crystal & symmetry & functional & predicted min. direct gap (incl. SOC) [eV] \\
\hline
ScNb4FeSn4Pt2 & Cc & ML-HSE06 & 0.90 \\
Sr2NbSbO7 & Imma & ML-r2SCAN & 3.22 \\
Pb$_4$(BO$_3$)$_2$(SO$_4$) & P2$_1$/c, monoclinic & ML-HSE06 & 4.19 \\
CaSeO$_4$ & P2/c, monoclinic & ML-r2SCAN & 3.32 \\